Machine-learning estimates for materials that may not exist (not calculations).

[ML-DFT-r2SCAN] MnFeGe (Pnma), neutral manganese-site vacancy, Mn-rich: defect formation enthalpy ΔH_f = 1.22 eV
[ML-r2SCAN with HSE06's shift] amorphous Te0.79W0.13Nb0.08O2.17 (remark: a learned potential made the glass; this method failed a lab check): predicted optical band gap (Tauc) = 3.52 eV
[ML-DFT-PBEsol] Sr3As3Pt5O3 (P1): bulk modulus = 101 GPa
[ML-DFT-r2SCAN] CuPt (R-3m), (0001) surface: WF = 5.56 eV
[ML-DFT-r2SCAN] Y11ZnGaRu4 (P4/mmm): enthalpy of formation = -0.33 eV/atom
[ML-HSE06+SOC] Al0.5Ga0.5As/AlP on GaAs0.4375P0.5625(001) (remark: this method failed a lab check): valence-band edge of Al0.5Ga0.5As above that of AlP = 0.91 eV
[ML-DFT-r2SCAN] ordered Ba0.5Ca0.5Si (Pmn21), (110) slab: WF = 2.21 eV
[ML-DFT-r2SCAN] Ag2Sc2ZrSe6 (P-31m), Sc–Zr exchange defect, charge: 0: formation energy of a pair of neighbouring anti-site defects = 0.18 eV
[ML-r2SCAN+rVV10] YMgAlSe4 (Imma): enthalpy of formation = -1.51 eV/atom
[ML-DFT-r2SCAN] V2Mg (I4/mcm), (112) slab: specific surface energy = 1.56 J/m2
[ML-r2SCAN+rVV10 with HSE06 band edges] PrHg (100) contact to ZnSe (110) (remark: this method failed a lab check; 4f levels left out): Schottky barrier to the conduction band = 0.47 eV
[ML-r2SCAN+U] SrMn7In16O32 (Cm): bulk modulus = 148 GPa
[an ML model of the study of adsorption in HSE06+D4 (starting from r2SCAN's structures)] Cr2CoC (P63/mmc), (0001) surface: H adsorption energy (HSE06+D4) = -1.10 eV
[ML-DFT-r2SCAN] Rb4TiGeTe4O2 (R3): predicted energy band gap = 1.41 eV
[ML-DFT-r2SCAN] La4RhSn2 (P21/m): predicted energy band gap = 0.00 eV
[ML-DFT-r2SCAN] NdZnAsO (R-3m), (01-12) surface, from the bulk band edges (remark: 4f levels left out): IP = 3.90 eV
[ML-r2SCAN+rVV10] Ba2HoCl7 (P21/c), (110) slab (remark: 4f levels left out): IP = 7.35 eV
[ML-r2SCAN with HSE06 band edges] LaIr5 on CdZnTe2(001) (remark: this method failed a lab check): Schottky barrier to the conduction band = 0.42 eV
[ML-DFT-r2SCAN] V5SiB2 (I4/mcm), (312) surface: WF = 4.25 eV
[ML-DFT-r2SCAN] UTeS (R-3m): ω_p = 0.92 eV
[ML-r2SCAN+rVV10] bilayer Ni2BiTe2 (remark: this method failed a lab check): reversible work of separation per unit interface area = 0.443 J/m2
[ML-RPBE] Sr5Au5Zn2 (C2/m), (001) surface: RPBE-calculated adsorption energy E_ads for NH = 0.02 eV
[ML-DFT (LDA)] ZnSc2Se4 (Pm-3n): shear modulus of elasticity = 30.0 GPa
[ML-r2SCAN+rVV10] K3Rb3Tl6Bi4 (P21212): bulk modulus = 18.4 GPa
[ML-r2SCAN with HSE06 band edges] Cu2SiS3 (Cc), silicon-site aluminum (remark: further charges may be stable): trap level E_t − E_v (0/-) = 0.12 eV
[ML-r2SCAN+rVV10] SrBiO2Cl (P21/m): m_e* = 0.94 m_e
[ML-DFT-r2SCAN] Sr6TaRh2N (P21/c): predicted energy band gap = 0.00 eV
[ML-r2SCAN+D3] amorphous Ge0.47As0.25Se0.28 (remark: a learned potential made the glass): formation energy per atom (ΔE_f) = -0.01 eV/atom
[ML-r2SCAN+rVV10] BaBi2SiO6 (Cmc21): enthalpy of formation = -2.31 eV/atom
[ML-HSE06+SOC] junction between In0.875Al0.125As0.125P0.875 and Al0.5625Ga0.4375As0.375Sb0.625 on a (110) InAs0.9375P0.0625 substrate (remark: this method failed a lab check): conduction-band edge of Al0.5625Ga0.4375As0.375Sb0.625 above that of In0.875Al0.125As0.125P0.875 = 0.71 eV
[ML-r2SCAN+D3] amorphous Sb11Ga19S5Se65 (remark: a learned potential made the glass): formation energy per atom (ΔE_f) = -0.31 eV/atom
[ML-r2SCAN with hybrid band edges] film of a-La0.8P0.2O1.7 on In2AsP (remark: a learned potential made the glass; this method failed a lab check): electron tunneling barrier = 3.45 eV